Values estimated by a neural network:

crystal & space group & case & functional & remark & result \\
\hline
amorphous gallium-arsenic-sulfur (16 at.% Ga, 32 at.% As and 52 at.% S) & - & - & an ML model of a learned potential & - & density 3.38 g/cm³ \\
Sr$_{0.5}$Ba$_{0.5}$HfO$_3$/Sr$_{0.5}$Pb$_{0.5}$Zr$_{0.25}$Ti$_{0.75}$O$_3$ interface, (001) orientation, at the in-plane lattice constant of BaSnO$_3$ & - & - & an ML model of a dielectric-dependent hybrid + spin-orbit coupling & this method failed a lab check & electron barrier from the first layer into the second -2.05 eV \\
Ac2Si2O7 & P21/c & Ac migration by the interstitial mechanism, charge: 3, path: the easiest & ML-r²SCAN on a learned potential's paths & - & migration barrier 1.69 eV \\
amorphous Si$_{28.9}$Sr$_{3.1}$Ge$_{2.4}$O$_{65.6}$ & - & - & ML-r²SCAN+rVV10 & a learned potential made the glass & Young's modulus 63 GPa \\